Summary
SrUSi₂Hg₃O₁₁
ML-estimated enthalpy of formation from the elements: -2.34 eV per atom